Estimated by a model fitted to DFT

Formula, Case, Functional, Result
wurtzite GaN, Cd on Ga's site next to Zn on Ga's site, ML-predicted HSE06, defect-pair binding energy for Cd_Ga(0) + Zn_Ga(-1) → Cd_Ga–Zn_Ga(-1) 0.26 eV
4H-SiC, Cl on C's site next to interstitial Na, ML-estimated HSE06, pair binding energy (Cl_C(+2) + Na_i(+1) → Cl_C–Na_i(+3)) -0.58 eV
zinc-blende ZnSe, Ge_Zn-Si_Zn complex, ML-estimated HSE06, binding energy for E_F pinned at mid-gap -0.13 eV
zinc-blende GaAs, Hf_Ga-Fe_i complex, ML-estimated HSE06, reaction energy gain for Hf_Ga(+1) + Fe_i(0) → Hf_Ga–Fe_i(+1) 0.16 eV
α-Al2O3, nearest-neighbour pair of an extra Li atom between lattice sites and Cl at a site normally held by O, ML-HSE06, binding energy at E_F = the conduction band's bottom 0.7 eV
ferroelectric orthorhombic HfO2, single Ti atom replacing Hf with W substituting for Hf as its nearest neighbour, ML-predicted HSE06, binding energy (positive if they attract) (Ti_Hf(-1) + W_Hf(-1) → Ti_Hf–W_Hf(-2)) 0.02 eV
silicon, nearest-neighbour pair of the P-on-Si substitution and an interstitial Cr atom, ML-predicted HSE06, charge-conserving binding energy for P_Si(+1) + Cr_i(0) → P_Si–Cr_i(+1) 0.13 eV
β-Ga2O3, 1NN complex of the Re_Ga substitutional defect with Cd occupying one Ga site, ML-estimated HSE06, pair binding energy (Cd_Ga(-1) + Re_Ga(+2) → Cd_Ga–Re_Ga(+1)) 0.91 eV